At the ML-r²SCAN+U level, F8Mg2SrV in Cmmm shows a formation energy of -3.7 eV/atom.